# Machine-learning estimates for possibly hypothetical materials (not simulated directly)

According to ML-r2SCAN with HSE06 band edges, F at the O position (F(O)) in Ca2PtSnO6 (P21/c) (remark: further charges may be stable) has a transition level above valence band (+1/0) of 1.89 eV.

According to ML-r2SCAN+rVV10 with HSE06 band edges, the O vacancy (V(O)) in Cs3AuO2 (P21/c) (remark: further charges may be stable) has a transition level above valence band (+1/0) of 1.28 eV.

According to ML-r2SCAN+rVV10 with HSE06 band edges, Co at the Se position (Co(Se)) in BaSeS3 (Pnma) (remark: further charges may be stable) has a transition level above valence band (+1/0) of 0.71 eV.

At the ML-r2SCAN with HSE06 band edges level, B at the Sn position (B(Sn)) in Ba3Sn2 (P43212) (remark: further charges may be stable) shows a transition level above valence band (+1/0) of 0.31 eV.

According to ML-DD-RSH-CAM, V on Y's site in Y3AgSiS7 (P63) (remark: further charges may be stable) has a transition level above valence band (+1/0) of 0.17 eV.

At the ML-HSE06 hybrid DFT level, Ir at the Ag position (Ir(Ag)) in spinel AgIn5S8 (remark: further charges may be stable) shows a transition level above valence band (+1/0) of 0.91 eV.

According to ML-r2SCAN with HSE06 band edges, antisite Ca on the vanadium sublattice (Ca(V)) in calcium metavanadate (C2/m) (remark: further charges may be stable) has a transition level above valence band (+1/0) of 1.63 eV.

At the ML-r2SCAN with HSE06 band edges level, Cr on Mg's site in Cu2MgSnSe4 (I-4) (remark: further charges may be stable) shows a transition level above valence band (+1/0) of 0.52 eV.

According to ML-HSE06 hybrid DFT, Rh at the Gd position (Rh(Gd)) in gadolinium oxyselenide (P-3m1) (remark: further charges may be stable) has a transition level above valence band (+1/0) of 0.25 eV.

According to ML-HSE06 hybrid DFT, F at the O position (F(O)) in gallium(III) iodate (P63) (remark: further charges may be stable) has a transition level above valence band (+1/0) of 2.92 eV.

At the ML-DD-RSH-CAM level, Te on As's site in FeSi4As4 (P1) (remark: further charges may be stable) shows a transition level above valence band (+1/0) of 1.64 eV.

According to ML-DD-RSH-CAM, Cl at the S position (Cl(S)) in germanium disulphide (P42/nmc) (remark: further charges may be stable) has a transition level above valence band (+1/0) of 1.71 eV.

According to ML-r2SCAN with HSE06 band edges, the O vacancy (V(O)) in AmGaO3 (Pnma) (remark: further charges may be stable) has a transition level above valence band (+1/0) of 2.11 eV.

According to ML-HSE06 hybrid DFT, vanadium at the Zn position in Ag2ZnGeS4 (I-4) (remark: further charges may be stable) has a transition level above valence band (+1/0) of 1.36 eV.

According to ML-r2SCAN with HSE06 band edges, Mn at the Hf position (Mn(Hf)) in ordered Hf0.875Ti0.125O2 (P1) (remark: further charges may be stable) has a transition level above valence band (+1/0) of 1.01 eV.

At the ML-r2SCAN with HSE06 band edges level, O vacancy in BaGeWO6 (P-6c2) (remark: further charges may be stable) shows a transition level above valence band (+1/0) of 3.38 eV.